Estimates for ideal, clean interfaces

the NbAs(101)/Re(10-11) interface was studied in ML-estimated r2SCAN+rVV10, where its work of separation equals 4.36 J/m^2.
the cubic ZnS(100)/LaCuOS(001) interface was studied in ML-estimated r2SCAN+rVV10, where its work of separation equals 1.49 J/m^2.
the Fe(111)/Ti2Se(100) interface was studied in ML-estimated r2SCAN+rVV10, where its work of separation equals 3.82 J/m^2.
the TiRe(111)/GaP(110) interface was studied in ML-estimated r2SCAN+rVV10 (remark: this method failed a lab check: work of separation), where its work of separation equals 3.52 J/m^2.
P63/mcm Hf5Ge3(10-10) on I-42m V3S(100) was studied in ML-estimated r2SCAN+rVV10, where its work of separation equals 3.95 J/m^2.
Within ML-estimated r2SCAN+rVV10, P3221 SiO2(10-11) on Pm-3m Ca3SnO(110) is found to have a work of separation of 2.79 J/m^2.
Within ML-estimated r2SCAN+rVV10, P4/mmm CoPt(100) on Pnnm NiSb2(010) is found to have a work of separation of 2.63 J/m^2.
Within ML-estimated r2SCAN+rVV10, the hexagonal La(0001)/MoC(11-20) interface is found to have a work of separation of 3.25 J/m^2.
the VP(10-10)/Ni3P(100) interface was studied in ML-estimated r2SCAN+rVV10, where its work of separation equals 3.16 J/m^2.
the Gd3BiO3(001)/BaCl2(001) interface was studied in ML-estimated r2SCAN+rVV10, where its work of separation equals 0.74 J/m^2.
the Ta2C(0001)/RbSmO2(10-11) interface was studied in ML-estimated r2SCAN+rVV10 (remark: this method failed a lab check: work of separation), where its work of separation equals 1.14 J/m^2.
Within ML-estimated r2SCAN+rVV10, the Pm(0001)/Na(110) interface is found to have a work of separation of 0.94 J/m^2.